Estimated by a model fitted to DFT

According to ML-predicted HSE06, a Pt–S defect pair (PtGe–SGe) in germanium-I (remark: shallow levels aren't counted) has an E(2+/1+) - E_VBM of 0.08 eV.

According to estimated HSE06, a Be–Be defect pair (Be(i)–Be(i)) in wurtzite gallium mononitride [P63mc] has a complex binding energy (neutral defects, energy released on pairing) of -0.05 eV.

According to estimated r²SCAN, Se migration by the vacancy mechanism in GaP [F-43m] (zinc-blende, on P's site, paired with a vacancy of P, charge 0) has a migration barrier of 2.8 eV.

At the ML-predicted HSE06 level, Ca on Zr's site next to interstitial O in monoclinic ZrO2 [P21/c] shows a complex binding energy (Ca(Zr)[0] + O(i)[0] → (Ca(Zr)–O(i))[0], energy released on pairing) of 1.4 eV.

At the estimated HSE06 level, P interstitial migration in germanium oxide [P3121] (α-quartz, +3 charge state) shows a migration barrier of 1.33 eV.

At the ML-estimated HSE06 level, C on B's site next to Te on As's site in cubic BAs [F-43m] shows a complex binding energy (C(B)[0] + Te(As)[1+] → (C(B)–Te(As))[1+], energy released on pairing) of 0.25 eV.

According to ML-HSE06, an Y–vacancy defect pair (YHf–VHf) in m-hafnium dioxide (remark: shallow levels aren't counted) has an acceptor ionization energy (0/1-) of 1.11 eV.

At the ML-HSE06 level, a Mg–vacancy defect pair (MgSn–VSn) in rutile tin(IV) oxide shows a complex binding energy (Mg(Sn)[1+] + V(Sn)[0] → (Mg(Sn)–V(Sn))[1+], energy released on pairing) of 2.1 eV.

According to ML-predicted HSE06, a Fe–O defect pair (Fe(Al)–O(i)) in sapphire (aluminium oxide) has a complex binding energy (Fe(Al)[0] + O(i)[2-] → (Fe(Al)–O(i))[2-], energy released on pairing) of 0.96 eV.

At the ML-HSE06 level, a vacancy–K defect pair (V(Ga)–K(i)) in β-gallia [C2/m] shows a complex binding energy (V(Ga)[2-] + K(i)[1+] → (V(Ga)–K(i))[1-], energy released on pairing) of 2.36 eV.

According to ML-predicted HSE06, a B–C defect pair (BSn–CSn) in tetragonal tin(II) oxide has a complex binding energy (B(Sn)[1+] + C(Sn)[2+] → (B(Sn)–C(Sn))[3+], energy released on pairing) of 0.6 eV.

At the surrogate HSE06 level, a Cu–Ti defect pair (CuGa–TiGa) in cubic gallium monoarsenide shows a complex binding energy (neutral defects, energy released on pairing) of 0.88 eV.